ML-r²SCAN gives monoclinic La2Zn3CuGe4 (#5) an imaginary part of the dielectric constant due to interband transitions at 2 eV of 24.3.
ML-r²SCAN predicts that Nb3Au (Immm) has an imaginary part of the dielectric constant due to interband transitions at 2 eV of 26.4.
ML-r²SCAN gives tetragonal CrRh4 (#87) an imaginary part of the dielectric constant due to interband transitions at 2 eV of 36.4.
ML-r²SCAN gives TaPd5Co2 (Pbam) an imaginary part of the dielectric constant due to interband transitions at 2 eV of 30.5.
ML-r²SCAN gives tetragonal ZrRh6Sb (#123) an imaginary part of the dielectric constant due to interband transitions at 2 eV of 31.9.
ML-r²SCAN gives tetragonal Co3Zn (#123) an imaginary part of the dielectric constant due to interband transitions at 2 eV of 18.4.
ML-r²SCAN predicts that trigonal Hf3Nb9As8P4 (#156) has an imaginary part of the dielectric constant due to interband transitions at 2 eV of 20.2.
ML-r²SCAN predicts that monoclinic W7Ti5 (#12) has an imaginary part of the dielectric constant due to interband transitions at 2 eV of 22.5.
ML-r²SCAN predicts that Li4Ac3Mn3Tl2Fe12 (F-43m) has an imaginary part of the dielectric constant due to interband transitions at 2 eV of 19.1.
ML-r²SCAN gives Fe8Ni5B5Pt2Rh9 (I4/mmm) an imaginary part of the dielectric constant due to interband transitions at 2 eV of 28.6.
ML-r²SCAN predicts that tetragonal LaPtB (#88) has an imaginary part of the dielectric constant due to interband transitions at 2 eV of 16.4.
ML-r²SCAN predicts that tetragonal SnMg4Pd2 (#139) has an imaginary part of the dielectric constant due to interband transitions at 2 eV of 17.2.
ML-r²SCAN gives tetragonal CaPtCu2Ge4 (#127) an imaginary part of the dielectric constant due to interband transitions at 2 eV of 17.0.
ML-r²SCAN predicts that orthorhombic Y2Ni3Al5 (#72) has an imaginary part of the dielectric constant due to interband transitions at 2 eV of 12.3.
ML-r²SCAN predicts that tetragonal Sr2Au3ZnSn4 (#115) has an imaginary part of the dielectric constant due to interband transitions at 2 eV of 16.0.
ML-r²SCAN predicts that BaPd6Ga4 (P-6m2) has an imaginary part of the dielectric constant due to interband transitions at 2 eV of 16.7.
ML-r²SCAN gives cubic LaAl3 (#221) an imaginary part of the dielectric constant due to interband transitions at 2 eV of 34.3.
ML-r²SCAN gives tetragonal ZrMn2B2 (#139) an imaginary part of the dielectric constant due to interband transitions at 2 eV of 24.7.
ML-r²SCAN predicts that rhombohedral Hf9Zr2Zn41Ag (#160) has an imaginary part of the dielectric constant due to interband transitions at 2 eV of 21.4.
ML-r²SCAN gives trigonal Mg9Cu5Os6 (#156) an imaginary part of the dielectric constant due to interband transitions at 2 eV of 24.7.
ML-r²SCAN predicts that tetragonal Zr3C2N (#139) has an imaginary part of the dielectric constant due to interband transitions at 2 eV of 6.57.
ML-r²SCAN+rVV10 gives monoclinic Ba3PtGa (#11) an imaginary part of the dielectric constant due to interband transitions at 2 eV of 11.2.
ML-r²SCAN gives Co7Au3Al4 (C2/m) an imaginary part of the dielectric constant due to interband transitions at 2 eV of 18.4.
ML-r²SCAN predicts that cubic Zr6AgLi (#225) has an imaginary part of the dielectric constant due to interband transitions at 2 eV of 19.7.